Predictions of a model fitted to DFT for known or invented materials (not calculations)

ML-r2SCAN meta-GGA run on U2Ta6Mn2S15 (Immm) finished: energy of formation = -1.36 eV/atom
ML-DFT (PBEsol) run on cubic ScFeCuGe₂ (F4̄3m, no. 216) finished: energy of formation = -0.32 eV/atom
ML-r2SCAN meta-GGA run on monoclinic Cu₄BiSb (C2/m, no. 12) finished: energy of formation = 0.11 eV/atom
ML-r2SCAN meta-GGA run on tetragonal Zr₂Pd₂Bi (P4/mbm, no. 127) finished: energy of formation = -0.60 eV/atom
ML-r2SCAN meta-GGA run on CoInPtS3 (Cmcm) finished: energy of formation = -0.47 eV/atom
ML-HSE06+D3 run on orthorhombic Fr₂LiGaAs₂ (Pmma, no. 51) finished: energy of formation = -0.62 eV/atom
ML-r2SCAN+rVV10 run on CsRbSn2I5Br (P-1) finished: energy of formation = -1.06 eV/atom
ML-r2SCAN+rVV10 run on Cs2Pd2Ag (R-3m) finished: energy of formation = -0.02 eV/atom
ML-r2SCAN meta-GGA run on triclinic Li₃SnB₅O₁₀ (P1̄, no. 2) finished: energy of formation = -2.41 eV/atom
ML-rev-vdW-DF2 run on tetragonal Tl₈SeSBr₄ (I4̄, no. 82) finished: energy of formation = -0.58 eV/atom
ML-r2SCAN meta-GGA run on monoclinic Ca₄AgZn₂ (Cm, no. 8) finished: energy of formation = -0.20 eV/atom
ML-r2SCAN meta-GGA run on Dy2GaC2 (Pnma) finished: energy of formation = -0.50 eV/atom
ML-r2SCAN+rVV10 run on triclinic Fr₂Hg₂Cl₅F (P1, no. 1) finished: energy of formation = -1.58 eV/atom
ML-r2SCAN meta-GGA run on Mg2Ta15Mn3V10 (C2/m) finished: energy of formation = 0.04 eV/atom
ML-r2SCAN meta-GGA run on monoclinic La₄Sb₂O₉ (C2, no. 5) finished: energy of formation = -2.96 eV/atom
ML-r2SCAN meta-GGA run on hexagonal ZnSn₃O₄ (P6̄2c, no. 190) finished: energy of formation = -1.35 eV/atom